Q: What does ML-DFT (r2SCAN) give for the interchange of one Au atom and one V atom in vanadium gold nitride (V₃AuN) (space group Pm-3m, No. 221) (charge: 0)?
A: The E_f (close antisite pair) is 2.62 eV.

Task: estimate the ML-DFT (r2SCAN) result for the (Ca_Ti + Ti_Ca) defect complex in calcium titanium oxide (CaTi₂O₅) (space group P-1, No. 2) (charge: 0).
Answer: E_f (close antisite pair) 2.51 eV

Q: What does ML-DFT (r2SCAN) give for the (Y_Co + Co_Y) defect complex in intermetallic Y₈Co (space group P-62m, No. 189) (charge: 0)?
A: The E_f (close antisite pair) is 1.86 eV.

Task: estimate the ML-DFT (r2SCAN) result for the (In_K + K_In) defect complex in potassium scandium indium fluoride (KScIn₆F₁₆) (space group C2/m, No. 12) (charge: 0).
Answer: E_f (close antisite pair) 0.70 eV

Task: estimate the ML-DFT (r2SCAN) result for the (Mg_La + La_Mg) defect complex in lanthanum magnesium silicide (La₆MgSi₂) (space group P6₃, No. 173) (charge: 0).
Answer: E_f (close antisite pair) 0.57 eV

Q: What does ML-DFT (r2SCAN) give for Ti and Si on each other's sites in LaTiSi3 (space group I4mm) (charge: 0)?
A: The E_f (close antisite pair) is 2.17 eV.

Task: estimate the ML-DFT (r2SCAN) result for the (Pt_Ni + Ni_Pt) defect complex in intermetallic Ni₃Pt₂Rh (space group P4, No. 75) (charge: 0).
Answer: E_f (close antisite pair) 0.10 eV

Q: What does ML-DFT (r2SCAN) give for Ru and Ge on each other's sites in Nb10Ni3Sn3Ge3Ru (space group I4/mmm) (charge: 0)?
A: The E_f (close antisite pair) is 0.77 eV.

Q: What does ML-DFT (r2SCAN) give for the (Ga_Y + Y_Ga) defect complex in intermetallic Tb₂Y₃Ga₁₀ (space group I4/mmm, No. 139) (charge: 0)?
A: The E_f (close antisite pair) is 2.60 eV.

Q: What does ML-DFT (r2SCAN) give for the (Co_Si + Si_Co) defect complex in radium cobalt silicide (Ra₃Co₃Si₄) (space group Pm, No. 6) (charge: 0)?
A: The E_f (close antisite pair) is 1.80 eV.

Task: estimate the ML-DFT (r2SCAN) result for the (La_Ta + Ta_La) defect complex in lanthanum tantalum niobium oxide (La₈Ta₇NbO₃₂) (space group C2/c, No. 15) (charge: 0).
Answer: E_f (close antisite pair) 2.68 eV

Q: What does ML-r2SCAN+rVV10 give for the (N_Sb + Sb_N) defect complex in Mg₄ZrSn₄Sb₄N₆ (space group Pm, No. 6) (charge: 0)?
A: The E_f (close antisite pair) is 2.98 eV.

Task: estimate the ML-DFT (r2SCAN) result for the (Ir_Al + Al_Ir) defect complex in La₆Nb₆Al₁₅Si₄Ir₁₄ (space group C2/m, No. 12) (charge: 0).
Answer: E_f (close antisite pair) 1.91 eV

Task: estimate the ML-r2SCAN+rVV10 result for N and O on each other's sites in C2H5KN3O4AsS (space group P-1) (charge: 0).
Answer: E_f (close antisite pair) 0.98 eV

Task: estimate the ML-DFT (r2SCAN) result for the interchange of one Ga atom and one V atom in MAX-phase V₂GaC (charge: 0).
Answer: E_f (close antisite pair) 3.52 eV

Q: What does ML-DFT (r2SCAN) give for the (Sr_Ir + Ir_Sr) defect complex in strontium zirconium iridium oxide (Sr₂Zr₆Ir₂O₇) (space group P2, No. 3) (charge: 0)?
A: The E_f (close antisite pair) is 5.91 eV.

Q: What does ML-DFT (r2SCAN) give for the (Ba_Mg + Mg_Ba) defect complex in Ba₃Mg₃Te₂O₁₂ (space group Ia-3d, No. 230) (charge: 0)?
A: The E_f (close antisite pair) is 3.75 eV.

Task: estimate the ML-DFT (r2SCAN) result for the (Ni_Zn + Zn_Ni) defect complex in NiZnGe₂As₄ (space group I-4, No. 82) (charge: 0).
Answer: E_f (close antisite pair) 0.44 eV

Q: What does ML-DFT (r2SCAN) give for the (F_O + O_F) defect complex in Y₃Te₃CSO₁₂F₄ (space group P2₁/m, No. 11) (charge: 0)?
A: The E_f (close antisite pair) is 1.54 eV.

Task: estimate the ML-DFT (r2SCAN) result for the (O_Te + Te_O) defect complex in Cs₆O₂Te (space group P31m, No. 157) (charge: 0).
Answer: E_f (close antisite pair) 2.00 eV

Q: What does ML-DFT (r2SCAN) give for the (Ni_Pd + Pd_Ni) defect complex in Pr₃TaCoNi₂Pd₂ (space group I4/mmm, No. 139) (charge: 0)?
A: The E_f (close antisite pair) is 0.38 eV.

Q: What does ML-DFT (r2SCAN) give for the (Mg_Ir + Ir_Mg) defect complex in magnesium iridium silicide (MgIr₃Si) (space group Pm-3m, No. 221) (charge: 0)?
A: The E_f (close antisite pair) is 2.25 eV.

Task: estimate the ML-DFT (r2SCAN) result for the (Pt_Mo + Mo_Pt) defect complex in intermetallic MoPt₃ (space group P6₃/mmc, No. 194) (charge: 0).
Answer: E_f (close antisite pair) 1.26 eV

Q: What does ML-DFT (r2SCAN) give for the (Ba_Na + Na_Ba) defect complex in Na₂Ba₂CrO₂Se₄ (space group P-1, No. 2) (charge: 0)?
A: The E_f (close antisite pair) is 0.90 eV.

Q: What does ML-DFT (r2SCAN) give for Hg and Cd on each other's sites in CdHgS2 (space group R3m) (charge: 0)?
A: The E_f (close antisite pair) is 0.00 eV.

Task: estimate the ML-DFT (r2SCAN) result for the (Ag_Ga + Ga_Ag) defect complex in intermetallic AgInGa (space group F-43m, No. 216) (charge: 0).
Answer: E_f (close antisite pair) 0.15 eV

Q: What does ML-DFT (r2SCAN) give for the (Nb_Ti + Ti_Nb) defect complex in titanium niobium tin oxide (Ti₅Nb₃SnO) (space group C222₁, No. 20) (charge: 0)?
A: The E_f (close antisite pair) is 0.08 eV.

Task: estimate the ML-DFT (r2SCAN) result for Ir and W on each other's sites in WIr3 (space group P63/mmc) (charge: 0).
Answer: E_f (close antisite pair) 1.64 eV

Q: What does ML-DFT (r2SCAN) give for the (Sn_Nb + Nb_Sn) defect complex in intermetallic TaNbSn₄ (space group I4/mcm, No. 140) (charge: 0)?
A: The E_f (close antisite pair) is 2.33 eV.

Task: estimate the ML-r2SCAN+rVV10 result for the (Li_Mg + Mg_Li) defect complex in lithium magnesium bismuth selenide (Li₄Mg₂Bi₂Se) (space group P-3m1, No. 164) (charge: 0).
Answer: E_f (close antisite pair) 0.47 eV

Task: estimate the ML-r2SCAN+rVV10 result for the (Cu_Al + Al_Cu) defect complex in chalcopyrite copper aluminum ditelluride (charge: 0).
Answer: E_f (close antisite pair) 1.11 eV

Q: What does ML-DFT (r2SCAN) give for In and Pt on each other's sites in Pt2In (space group Pnma) (charge: 0)?
A: The E_f (close antisite pair) is 1.31 eV.